Machine-learning estimates, not calculations

Crystal, Theory, Remark, Work of separation per unit area [J/m²]
I4/mcm CoSn2(110) on P-1 HfZrO4(110) [baddeleyite (110)], ML-r2SCAN+rVV10, this method failed a lab check: work of separation, 0.9
Fm-3m Th(100)/P4/nmm WO3(001) junction, ML-r2SCAN+rVV10, this method failed a lab check: work of separation, 3.1
C2/m TaSb2(001)/Pmc2_1 AlInN2(110) [wurtzite (10-10)] junction, ML-r2SCAN+rVV10, this method failed a lab check: work of separation, 2.3
C2/m TaTe2(20-1)/R-3c Zr3O(0001) junction, ML-r2SCAN+rVV10, -, 1.9
P6_3/mmc Ta3AlC2(0001)/P-3m1 Rb2PtC2(10-10) junction, ML-r2SCAN+rVV10, this method failed a lab check: work of separation, 0.6
P6_3/mmc Hf(10-10)/P6_3/mmc Ti(10-10) junction, ML-r2SCAN+rVV10, -, 3.9
Im-3m Ta(100) on Pbca ZnAs(100), ML-r2SCAN+rVV10, this method failed a lab check: work of separation, 3.3
Pnma TiSi(210)/P4/mbm YB4(001) junction, ML-r2SCAN+rVV10, -, 3
Fm-3m Co2FeAl(110)/P4/mmm CuAu(110) junction, ML-r2SCAN+rVV10, -, 3.4
Fm-3m Th(111)/P-3m1 CaMg2Sb2(0001) junction, ML-r2SCAN+rVV10, this method failed a lab check: work of separation, 1.2
Fd-3m ZrMo2(100)/Cmcm Gd3NbO7(010) junction, ML-r2SCAN+rVV10, this method failed a lab check: work of separation, 2
I4/mmm Pt2Si(100)/Pnma PtSi(101) junction, ML-r2SCAN+rVV10, -, 2.7
Fm-3m Pd(100)/Cmcm SrSn(111) junction, ML-r2SCAN+rVV10, -, 2.8
Fd-3m LuIr2(110)/Pnma Sr3GeO(100) junction, ML-r2SCAN+rVV10, this method failed a lab check: work of separation, 2.4
Fm-3m LaH2(111) on Fm-3m AcH2(111), ML-r2SCAN+rVV10, -, 1.6
Pm-3n Nb3Sn(110)/R-3c Ti2O3(01-12) junction, ML-r2SCAN+rVV10, -, 2.9